GaN–a-Si₂Ta₂O₉ interface / ML-r2SCAN with hybrid band edges (remark: a learned potential made the glass; this method failed a lab check) / electron barrier 1.89 eV
Si–a-Y₀.₇Pr₀.₃O₁.₀₉N₀.₂₇ interface / ML-r2SCAN with hybrid band edges (remark: a learned potential made the glass; this method failed a lab check; 4f levels left out) / electron barrier 1.17 eV
InAs–a-Tb₀.₉Si₀.₁N₁.₀₃ interface / ML-r2SCAN with hybrid band edges (remark: a learned potential made the glass; this method failed a lab check; 4f levels left out) / electron barrier 1.73 eV
amorphous Dy1O0.91N0.39 on GaN / ML-r2SCAN with hybrid band edges (remark: a learned potential made the glass; this method failed a lab check; 4f levels left out) / electron barrier 0.76 eV
amorphous V0.7Si0.3O2.35 on 3C-SiC / ML-r2SCAN with hybrid band edges (remark: a learned potential made the glass; this method failed a lab check) / electron barrier 0.99 eV
4H-SiC–a-Ho₂Sn₂O₇ interface / ML-r2SCAN with hybrid band edges (remark: a learned potential made the glass; this method failed a lab check; 4f levels left out) / electron barrier -1.11 eV
4H-SiC–a-Zn₀.₈B₀.₂O₁.₁ interface / ML-r2SCAN with hybrid band edges (remark: a learned potential made the glass; this method failed a lab check) / electron barrier -1.19 eV
amorphous Sc0.6La0.4N1.5 on GaAs / ML-r2SCAN with hybrid band edges (remark: a learned potential made the glass; this method failed a lab check) / electron barrier 0.50 eV
amorphous Ga0.7Sm0.3O1.5 on InAs / ML-r2SCAN with hybrid band edges (remark: a learned potential made the glass; this method failed a lab check; 4f levels left out) / electron barrier 1.99 eV
GaN–a-Nb₀.₆Hf₀.₄O₂.₃ interface / ML-r2SCAN with hybrid band edges (remark: a learned potential made the glass; this method failed a lab check) / electron barrier 0.98 eV
1L-WSe₂–a-Nb₂Si₂O₉ interface / ML-r2SCAN with hybrid band edges (remark: a learned potential made the glass; this method failed a lab check) / electron barrier -0.03 eV
1L-MoS₂–a-La₀.₆P₀.₄O₁.₉ interface / ML-r2SCAN with hybrid band edges (remark: a learned potential made the glass; this method failed a lab check) / electron barrier 3.76 eV
amorphous Be0.5Hf0.5O0.91N0.39 on Ge / ML-r2SCAN with hybrid band edges (remark: a learned potential made the glass; this method failed a lab check) / electron barrier 2.40 eV
4H-SiC–a-Ta₀.₉Zr₀.₁O₂.₄₅ interface / ML-r2SCAN with hybrid band edges (remark: a learned potential made the glass; this method failed a lab check) / electron barrier 0.34 eV
4H-SiC–a-Ti₀.₆Zr₀.₄O₁.₇₁N₀.₁₉ interface / ML-r2SCAN with hybrid band edges (remark: a learned potential made the glass; this method failed a lab check) / electron barrier -0.50 eV
amorphous Ge0.6Al0.4O1.8 on SiGe / ML-r2SCAN with hybrid band edges (remark: a learned potential made the glass; this method failed a lab check) / electron barrier 1.08 eV
InGaAs₂–a-In₀.₇Ti₀.₃ON₀.₄₃ interface / ML-r2SCAN with hybrid band edges (remark: a learned potential made the glass; this method failed a lab check) / electron barrier 0.27 eV
GaN–a-Ho₂O₃ interface / ML-r2SCAN with hybrid band edges (remark: a learned potential made the glass; this method failed a lab check; 4f levels left out) / electron barrier 1.23 eV
amorphous B0.5Ti0.5O1.07N0.46 on GaN / ML-r2SCAN with hybrid band edges (remark: a learned potential made the glass; this method failed a lab check) / electron barrier 1.03 eV
1L-MoS₂–a-Zr₀.₇Be₀.₃O₁.₇ interface / ML-r2SCAN with hybrid band edges (remark: a learned potential made the glass; this method failed a lab check) / electron barrier 2.17 eV
1L-MoS₂–a-Si₀.₉Al₀.₁O₁.₉₅ interface / ML-r2SCAN with hybrid band edges (remark: a learned potential made the glass; this method failed a lab check) / electron barrier 3.09 eV
GaN–a-Al₀.₉Ga₀.₁O₀.₉₁N₀.₃₉ interface / ML-r2SCAN with hybrid band edges (remark: a learned potential made the glass; this method failed a lab check) / electron barrier 1.75 eV
amorphous B0.6Si0.4O1.03N0.44 on Si / ML-r2SCAN with hybrid band edges (remark: a learned potential made the glass; this method failed a lab check) / electron barrier 3.24 eV